Estimates for ideal, clean interfaces

compound; method; remark; work of separation (WoS) [J/m^2]
Fe(110)/LaOF(101) interface; estimated r2SCAN+rVV10; this method failed a lab check: work of separation; 1.29
Nb2Se3(10-1)/Pd2Si(10-10) interface; estimated r2SCAN+rVV10; -; 1.1